Values estimated by a neural network for known or invented materials (not simulated directly).

BaCuSeF [P4/nmm], H interstitial defect by ML-r2SCAN with HSE06 band edges (remark: further charges may be stable) => acceptor ionization energy (0/−) 1.19 eV